About these data: all values are estimated by a machine-learned model of the named method and are neither calculated nor measured. Some random noise has been added.

Turning to the Au(111)-on-B-ended aluminium diboride-type TiB2(0001) interface carrying 0.71 ML of H (remark: not checked against measurements), the ML-predicted r2SCAN relaxed separation work amounts to 0.6 J/m².
For a system consisting of the interface between Ni(111) and rhombohedral trifluoride-type AlF3(11-20) containing S impurities at 4.3e14 cm⁻² (remark: this method failed a lab check: a work of adhesion's change between two substrates), the ML-predicted r2SCAN+rVV10 relaxed work of adhesion is about 0.5 J/m².
ML-predicted r2SCAN work of separation for the Au(111)/Co2Si-type Ni2Si(210) interface with S at a dose of 4.0e14 cm^-2 (remark: not checked against measurements): 0.8 J/m².
Modelling an interface holding 1.3e15 atoms/cm² of B between Cu(111) and Si-ended X1 oxyorthosilicate-type La2SiO5(010) (remark: not checked against measurements) with ML-predicted r2SCAN, one finds that the interfacial work of separation is about 0.72 J/m2.
The entry for Ni(001) on rock salt-type SrO(001) with S at 3.8 atoms per nm² between them (remark: not checked against measurements) records the ML-predicted r2SCAN separation energy per unit area (after relaxation, impurity kept on the side that minimizes the energy) as 0.31 J/m².
As for W(110) on Ta-ended TaN(0001) (tungsten carbide structure) with a sheet density of 8.3e14 C atoms per cm² trapped beneath the film (remark: this method has passed no lab check, and failed one on pairs that react), the film-substrate work of separation (including relaxation, with the impurity remaining on the surface where it is more stable) with ML-predicted r2SCAN+rVV10 comes out at about 6.3 J/m².
Using ML-predicted r2SCAN+rVV10, we find that the relaxed work of adhesion for Cu(001) on rutile-type MgF2(110) with 6.3 atoms/nm² of S where the two meet (remark: this method failed a lab check: a work of adhesion's change between two substrates) is 0.5 J/m².
The relaxed work of separation (cost per unit area of detaching the film, with the impurity on the more favourable face) obtained with ML-predicted r2SCAN for Ag(111) on NiGe(111) (MnP structure) with S at 2.5 atoms per nm² trapped beneath the film (remark: not checked against measurements) is about 0.8 J/m2.
Turning to an overlayer of CuAu(101) on FeB-type TiSi(210) with 3.4 atoms of F per square nanometre at the buried interface (remark: this method has passed no lab check, and failed one on pairs that react), the ML-predicted r2SCAN+rVV10 film-substrate work of separation (including relaxation, with the impurity remaining on the surface where it is more stable) amounts to 1.4 J/m2.
If you need the relaxed adhesion energy (work per area to split the interface, minimized over which surface keeps the impurity) for rock salt-type TiN(110) covered first with O at a dose of 4.5e14 cm^-2 and then with Nb(110) (remark: not checked against measurements), ML-predicted r2SCAN gives 2.5 J/m2.
ML-predicted r2SCAN+rVV10 puts the relaxed separation work for Au(001) in contact with Ni2B(112) (CuAl2 structure) across an interface containing H at a dose of 5.9e14 cm^-2 (remark: this method has passed no lab check, and failed one on pairs that react) at 2.3 J/m2.
Here the relaxed work of separation for Cu(111)/baddeleyite-type HfO2(-111) with O at a dose of 9.2e14 cm^-2 between film and substrate (remark: not checked against measurements) is given by ML-predicted r2SCAN as 0.41 J/m².
Property: relaxed adhesion energy (work per area to split the interface, minimized over which surface keeps the impurity); system: Ag(111) in contact with B-ended aluminium diboride-type TaB2(0001) across an interface containing Zr at an areal density of 12.1 nm^-2 (remark: not checked against measurements); ML-predicted r2SCAN value: 2.8 J/m2.
Question: For the interface between TiAl(101) and Ti-ended 211 MAX-type Ti2SnC(0001) containing a sheet density of 4.3e14 O atoms per cm² (remark: this method has passed no lab check, and failed one on pairs that react), what is the work of separation (relaxed, with the impurity staying on whichever surface gives the lower energy) in ML-predicted r2SCAN+rVV10? Answer: about 3.20 J/m2.
For the work of separation (relaxed, with the impurity staying on whichever surface gives the lower energy) for Cu(111)/Nb-ended aluminium diboride-type NbB2(0001) with H at 9.3 atoms per nm² between film and substrate (remark: this method has passed no lab check, and failed one on pairs that react), the ML-predicted r2SCAN+rVV10 value is 2.7 J/m².
The value we adopt for the ML-predicted r2SCAN relaxed work of separation (impurity left on the energetically preferred surface) of the Mo(110)/TiN(110) (rock salt structure) interface after the addition of 3.3 atoms of F per square nanometre (remark: not checked against measurements) is 1.6 J/m2.
